# Learned estimates of DFT results (not first-principles results)

SnCa$_{15}$Ge$_{16}$O$_{48}$ in Cm, no. 8 was studied in ML-r2SCANh (remark: without LO-TO splitting), where its highest phonon wavenumber at q = 0 (without LO–TO splitting) equals 784 cm-1. Ru$_{2}$ZnO$_{6}$ in P321, no. 150 was studied in ML-r²SCAN (remark: without LO-TO splitting), where its highest phonon wavenumber at q = 0 (without LO–TO splitting) equals 726 cm-1. Within ML-r²SCAN, CuSr$_{2}$F$_{6}$ in I4/mmm, no. 139 (remark: without LO-TO splitting) is found to have a highest phonon wavenumber at q = 0 (without LO–TO splitting) of 526 cm-1. ordered Ba$_{0.5}$Ca$_{0.5}$ScF$_{5}$ in I4/mmm, no. 139 was studied in ML-r²SCAN (remark: without LO-TO splitting), where its highest phonon wavenumber at q = 0 (without LO–TO splitting) equals 524 cm-1. GaLuO$_{3}$ in P6$_{3}$/mmc, no. 194 was studied in ML-r2SCANh (remark: without LO-TO splitting), where its highest phonon wavenumber at q = 0 (without LO–TO splitting) equals 734 cm-1. CuGaSi2F4 in I-42m was studied in ML-HSE06+D3 (remark: without LO-TO splitting), where its highest phonon wavenumber at q = 0 (without LO–TO splitting) equals 733 cm-1. Within ML-r²SCAN, BeZnS$_{2}$ in Pmc2$_{1}$, no. 26 (remark: without LO-TO splitting) is found to have a highest phonon wavenumber at q = 0 (without LO–TO splitting) of 578 cm-1. La5Fe2B3C8 in Cmmm was studied in ML-r²SCAN (remark: without LO-TO splitting), where its highest phonon wavenumber at q = 0 (without LO–TO splitting) equals 1517 cm-1. NbPtGa in F-43m was studied in ML-r²SCAN (remark: without LO-TO splitting), where its highest phonon wavenumber at q = 0 (without LO–TO splitting) equals 220 cm-1. TiCa$_{3}$Sr$_{3}$S$_{8}$ in Pm, no. 6 was studied in ML-r2SCAN+rVV10 (remark: without LO-TO splitting), where its highest phonon wavenumber at q = 0 (without LO–TO splitting) equals 356 cm-1. ReRa$_{2}$LiO$_{6}$ in P2$_{1}$, no. 4 was studied in ML-r²SCAN (remark: without LO-TO splitting), where its highest phonon wavenumber at q = 0 (without LO–TO splitting) equals 826 cm-1. Within ML-r²SCAN, Ti16GePtO36 in P-1 (remark: without LO-TO splitting) is found to have a highest phonon wavenumber at q = 0 (without LO–TO splitting) of 831 cm-1.